## barium cerium oxide (Ba2CeO4) [Pbam]
ML-r²SCAN results
incompressibility: 91 GPa

## V2Ca18SbO24 [Cmcm]
ML-r²SCAN results
G: 68 GPa

## AuBa2(OH)7 [C2/c]
ML-HSE results
electronic dielectric constant: 2.97

## Cs2AlBTe5 [Cc]
ML-r2SCAN+rVV10 results
G: 6.7 GPa

## InSiTe3 [C2/m], Sb on Te's site, in the growth that favours it most
ML-r2SCAN+rVV10 with HSE06 band edges results
remark: further charges may be stable
energy of defect formation with the Fermi level at the gap centre: 0.95 eV

## KAl3OsO6 [R-3c]
ML-r²SCAN results
hole effective mass: 3.3 mₑ

## a-Al0.85Hf0.15O0.995N0.387
ML-r²SCAN results
remark: a learned potential made the glass
zero-frequency dielectric constant: 11.0

## a-Si0.49Al0.46Y0.05O1.593N0.102
ML-r²SCAN results
remark: a learned potential made the glass
energy of formation (E_form): -2.90 eV per atom

## (11-20)-oriented BeTi7B8C2 surface [P-3m1]
ML-GGA-PBEsol results
workfunction: 4.19 eV

## lithium copper vanadium oxide (LiCu2VO5) [Fmmm]
ML-r2SCAN+U+rVV10 results
incompressibility: 95 GPa

## 6H SiC(10-10) grown on orthorhombic Sb2Se3(100)
ML-r2SCAN+rVV10 results
remark: this method failed a lab check
work of separation: 1.58 J/m²

## Ru(0001) on Co-ended CoSi(111) (FeSi structure)
ML-r2SCAN+rVV10 results
remark: this method failed a lab check
work of separation: 4.30 J/m²